formula  symmetry  method  Pugh's ductility index (B/G)
cubic SrYAgIn  F-43m  ML-DFT (r2SCAN)  2.5
CaLaNiIr  Amm2  ML-DFT (r2SCAN)  2.4
rhombohedral LaLu2GaS6  R3  ML-DFT (r2SCAN)  3.1
monoclinic La4SiSnS2  P2/m  ML-r2SCAN+rVV10  1.8
Ba2Gd(AsO3)2Cl  P21/m  ML-DFT (r2SCAN)  2.1
Y8Sn3Bi3  C2  ML-r2SCAN+rVV10  1.8
rhombohedral Rb2PdMoO6  R3  ML-r2SCAN+U  2.4
Y4ZnS3  R-3m  ML-DFT (r2SCAN)  1.8
YNbP  P4/nmm  ML-DFT (r2SCAN)  1.8
tetragonal Sr4Al2N  I4_1/amd  ML-DFT (r2SCAN)  1.4
Mg4Se3S  R3m  ML-DFT (r2SCAN)  2.9
Pa2GeTe  Cmcm  ML-r2SCAN+rVV10  2.0